ML estimates for known or invented materials.

rubidium disilicate (100) in No. 15 was studied in ML-r2SCAN+rVV10, where its valence band maximum below the vacuum level equals 4.7 eV.
ZnBe4HfS7 (10-3) in No. 5 was studied in ML-r2SCAN+rVV10, where its valence band maximum below the vacuum level equals 6.5 eV.
Ge6Pd3O12B2 (110) in No. 65 was studied in ML-DFT (r2SCAN), where its valence band maximum below the vacuum level equals 5.6 eV.
The (010) surface of LiTiMo2O17F in Pmc21 was studied in ML-DFT (r2SCAN), where its valence band maximum below the vacuum level equals 7.5 eV.
Within ML-DFT (r2SCAN), NbCaSrN3 (110) in No. 122 is found to have a valence band maximum below the vacuum level of 3.2 eV.
Within ML-DFT (r2SCAN), the (010) surface of LiCd2AlSb4 in Pc is found to have a valence band maximum below the vacuum level of 4.6 eV.
Within ML-DFT (r2SCAN), Y2Ca2O5 (100) in No. 62 is found to have a valence band maximum below the vacuum level of 4.8 eV.
InBe3N3 (001) in No. 10 was studied in ML-DFT (r2SCAN), where its valence band maximum below the vacuum level equals 4.3 eV.
Within ML-DFT (r2SCAN), the (0001) surface of Na2Mg(VO4)2 in P-3 is found to have a valence band maximum below the vacuum level of 6.4 eV.
The (001) surface of BiRuMoO7 in P21 was studied in ML-DFT (r2SCAN), where its valence band maximum below the vacuum level equals 7.2 eV.
LiAlSe2O8 (20-1) in No. 12 was studied in ML-DFT (r2SCAN), where its valence band maximum below the vacuum level equals 8.5 eV.
The (10-1) surface of LiBa2ReN4 in P21/m was studied in ML-DFT (r2SCAN), where its valence band maximum below the vacuum level equals 2.7 eV.
As2O3I4 (100) in No. 15 was studied in ML-r2SCAN+D4, where its valence band maximum below the vacuum level equals 6.2 eV.
Within ML-r2SCAN+rVV10, CdHfTeO6 (0001) in No. 163 is found to have a valence band maximum below the vacuum level of 7.4 eV.
The (001) surface of ZrNb2InSbSe4O19 in P-1 was studied in ML-DFT (r2SCAN), where its valence band maximum below the vacuum level equals 6.9 eV.
The (10-11) surface of Ba3GdIrO6 in R-3c was studied in ML-DFT (r2SCAN), where its valence band maximum below the vacuum level equals 2.4 eV.